Approximate values from a learned model for known or invented materials (not simulated directly):

ML-HSE06 + spin-orbit coupling run on Hg₀.₁₈₇₅Zn₀.₈₁₂₅Se/Zn₀.₉₃₇₅Mg₀.₀₆₂₅S₀.₃₁₂₅Se₀.₆₈₇₅ heterojunction (substrate: GaAs(001)) (remark: this method failed a lab check) finished: VBM of the first layer relative to the second layer = 0.36 eV
ML-HSE06 + spin-orbit coupling run on In₀.₉₃₇₅Al₀.₀₆₂₅As₀.₉₃₇₅Sb₀.₀₆₂₅/Al₀.₂₅Ga₀.₇₅As heterojunction (substrate: GaSb(110)) (remark: this method failed a lab check) finished: VBM of the first layer relative to the second layer = -0.12 eV